Estimates, from a fitted model

# ML-estimated lattice constant a [Angstrom]; ML-estimated melting temperature [K]; ML-estimated rigidity [GPa]; ML-estimated volume per atom [Å³]; ML-estimated bulk modulus K [gigapascals]
ReNF₄ (I4) = 8.15, 460, 11, 14.6, 19
ZnLiCO₃F (P-62m) = 5.216, 1100, 34, 10.4, 79
Ca₃PF₃ (Pm-3m) = 4.696, 1700, 43, 18.2, 62
GaNi₆O₂ (P-62m) = 5.110, 1500, 64, 10.6, 190
Pb₄Co₈Ca₃ (P6₃mc) = 5.810, 1200, 33, 18.0, 80
manganese disilicide (P6₂22) = 4.691, 1500, 130, 12.0, 160
MoIn₅ (I4/m) = 10.44, 890, 36, 23, 64
AuNiY₃O₇ (P6₃) = 7.74, 1900, 68, 12.4, 160
Zn0.92Cd0.08S (F-43m) = 5.716, 1800, 31, 20, 75
Ag4GeTe3 (I4/mcm) = 9.15, 900, 12, 26, 40
glaserite-type V₂LuRb₃O₈ = 5.859, 1600, 26, 17.3, 48
MnYLiF₆ (P4₂/mnm) = 5.721, 1100, 32, 12.6, 71
Sn₂Zn₁₁ (Pm-3) = 6.89, 620, 28, 17.1, 68
Tb₀.₉₆Fe₀.₀₄N (Fm-3m) = 5.787, 2600, 110, 14.8, 170
W₂Eu₂O₇ (Fd-3m) = 8.46, 1900, 65, 13.4, 130
Ag₂HfF₆ (P3) = 5.737, 860, 16, 13.5, 58
NaPPdO₄ (I4/mcm) = 7.51, 1100, 25, 13.2, 45
Mo₀.₉Hf₀.₁ (Im-3m) = 7.72, 2700, 120, 16.0, 240
V₀.₉₈Ta₀.₀₂ (Im-3m) = 3.176, 2100, 43, 13.9, 160
Ga0.8Sc0.2N (P63mc) = 3.514, 2200, 90, 11.9, 180
Nd2Ge2O7 (Fd-3m) = 9.95, 1800, 100, 11.7, 210
ZnZrN₂ (Fm-3m) = 4.055, 1900, 90, 11.9, 180
CrRbCs₂F₆ (Fm-3m) = 9.00, 1200, 17, 19.3, 36
H2Na4Zn2O5 (P42/mnm) = 5.470, 920, 19, 12.7, 44
Nb₄KTe₆ (P4/mmm) = 6.66, 1600, 24, 27, 43
CePt₀.₆Ag₀.₄Sn (P-62m) = 7.64, 1500, 39, 24, 80
PtNa₂N₂ (P-3m1) = 4.477, 1000, 38, 13.9, 64
MnNiSn2V2 (I-42d) = 6.126, 1300, 58, 17.0, 110
Zr₅C₆ (P6₃/mcm) = 5.804, 3300, 160, 13.0, 220
Rh₂TaSe (Fm-3m) = 5.952, 1600, 48, 15.4, 190
CrTlHo (P-62m) = 6.77, 1400, 36, 22, 72
Bi2NaZr4 (I4/mcm) = 10.72, 1700, 34, 24, 75